Machine-learning estimates, not calculations

1. R-3m NaYS2(0001) on Cmcm CaSO4(100): ML-predicted r²SCAN+rVV10 work of separation 0.37 J m-2
2. Sr₄As₂O(001) on top of Sr₃SiO(010): ML-predicted r²SCAN+rVV10 work of separation 1.12 J m-2
3. I4/mmm Bi2O2Se(101) on P21/m PbTi3O7(001): ML-predicted r²SCAN+rVV10 work of separation 1.15 J m-2
4. I4/mcm Ta2Ni(110) on P63/mmc CuS(0001): ML-predicted r²SCAN+rVV10 work of separation 4.4 J m-2
5. AgGaSe₂(101) on top of BaBiO₃(10-1): ML-predicted r²SCAN+rVV10 work of separation 1.03 J m-2
6. Na₃As(10-10) on top of BaI₂(001): ML-predicted r²SCAN+rVV10 work of separation 0.48 J m-2
7. BaNb₇O₉(001) on top of LiI(100): ML-predicted r²SCAN+rVV10 (remark: this method failed a lab check: work of separation) work of separation 0.77 J m-2
8. YGe(010) on top of Ti(10-11): ML-predicted r²SCAN+rVV10 work of separation 3.05 J m-2
9. FeAl₃Si₂(100) on top of MoB(001): ML-predicted r²SCAN+rVV10 work of separation 3.14 J m-2
10. MgWO₄(110) on top of Ca₂Si(001): ML-predicted r²SCAN+rVV10 work of separation 1.63 J m-2
11. Zr₃Te(110) on top of ThOS(001): ML-predicted r²SCAN+rVV10 (remark: this method failed a lab check: work of separation) work of separation 2.27 J m-2
12. interface between Cd(0001) and NiSi(011) (MnP type): ML-predicted r²SCAN+rVV10 (remark: this method has passed no lab check, and failed one on pairs that react) work of separation 1.59 J m-2
13. P63/mmc Ti3Al(10-10) on P63/mmc MoSe2(0001): ML-predicted r²SCAN+rVV10 (remark: this method failed a lab check: work of separation) work of separation 1.59 J m-2
14. PdS₂(001) on top of cubic C(100): ML-predicted r²SCAN+rVV10 work of separation 2.5 J m-2
15. interface between Ba(110) and PbO(001) (litharge type): ML-predicted r²SCAN+rVV10 (remark: this method failed a lab check: a work of adhesion's change between two substrates) work of separation 0.45 J m-2
16. Fm-3m CaO(100) on P-421m BaSe3(001): ML-predicted r²SCAN+rVV10 work of separation 0.4 J m-2
17. Fm-3m Co(110) on R-3m GeSb2Te4(0001): ML-predicted r²SCAN+rVV10 (remark: this method failed a lab check: work of separation) work of separation 1.74 J m-2
18. CaI₂(0001) on top of RbSmSe₂(0001): ML-predicted r²SCAN+rVV10 work of separation 0.18 J m-2
19. trigonal GeO₂(10-11) on top of Sr₃GeO(010): ML-predicted r²SCAN+rVV10 work of separation 2.81 J m-2
20. CsICl₂(12-32) on top of AgGaSe₂(110): ML-predicted r²SCAN+rVV10 work of separation 0.25 J m-2
21. Ba₂NF(10-14) on top of SrHfO₃(101): ML-predicted r²SCAN+rVV10 work of separation 2.55 J m-2
22. PtTe₂(0001) on top of BaO₂(110): ML-predicted r²SCAN+rVV10 (remark: this method failed a lab check: work of separation) work of separation 0.35 J m-2
23. Ti(0001) on top of LaRhO₃(001): ML-predicted r²SCAN+rVV10 (remark: this method failed a lab check: work of separation) work of separation 6.2 J m-2
24. Fdd2 Y3Ge5(001) on I41/amd YSi2(001): ML-predicted r²SCAN+rVV10 work of separation 2.04 J m-2
25. Pm-3m Sr3SnO(110) on R-3c AlF3(01-12): ML-predicted r²SCAN+rVV10 (remark: this method failed a lab check: work of separation) work of separation 0.61 J m-2
26. WC(10-11) on top of HoMg(100): ML-predicted r²SCAN+rVV10 work of separation 3.43 J m-2
27. Fddd TiSi2(111) on P4/mmm TaRu(111): ML-predicted r²SCAN+rVV10 work of separation 4.54 J m-2
28. Ru₅Si₃(010) on top of Sr₂Sn(100): ML-predicted r²SCAN+rVV10 (remark: this method failed a lab check: work of separation) work of separation 1.92 J m-2
29. Pm-3m TlCl(110) on Immm Sr2PdO3(001): ML-predicted r²SCAN+rVV10 work of separation 0.52 J m-2
30. Ac(110) on top of MgSiAs₂(101): ML-predicted r²SCAN+rVV10 (remark: this method failed a lab check: work of separation) work of separation 1.87 J m-2
31. FePt(101) on top of Sr₂Ru₃O₁₀(10-1): ML-predicted r²SCAN+rVV10 work of separation 2.22 J m-2
32. YbPd(111) on top of Nb₃Pt(111): ML-predicted r²SCAN+rVV10 work of separation 3.33 J m-2